Rough figures, taken from calculations and perturbed at random

{"compound": "monoclinic HfO2", "space_group": "P21/c", "system": "Lu on the Hf site next to a F interstitial", "method": "approximate HSE06", "remark": "Lu_Hf–F_i(+1) can rearrange into a lower defect; the host may rearrange around Lu_Hf–F_i(+1); a lower state of Lu_Hf–F_i(+1) may be missing; Lu_Hf–F_i(0) can rearrange into a lower defect; the host may rearrange around Lu_Hf–F_i(0); Lu_Hf–F_i can rearrange into a lower defect", "transition level above valence band (+1/0) [eV]": 0.44}